Calculated results with some random noise added

We ran approximate HSE on a nearest-neighbor Mg_In–Vac_In pair in bixbyite diindium trioxide in Ia-3 and found that its binding energy E_b ((Mg_In–Vac_In)′ from Mg_In′ + Vac_In×, isolated defects minus complex) is 0.63 eV.
We ran approximate HSE on interstitial H (H_i) diffusion in zincblende boron nitride (+1 charge state) and found that its 3D migration energy barrier E_m is 0.4 eV.
When a nearest-neighbor B_Si–C_N pair in sinoite (disilicon dinitride oxide) is calculated with approximate HSE (remark: B_Si–C_N can rearrange into a lower defect), the binding energy E_b ((B_Si–C_N)× from B_Si× + C_N×, isolated defects minus complex) is 0.89 eV.
When S migration by the vacancy mechanism in HfO2 in Pca21 (polar orthorhombic, on O's site, paired with a vacancy of O, charge +2) is calculated with approximate r²SCAN, the migration barrier along [0 0 1] is 1.03 eV.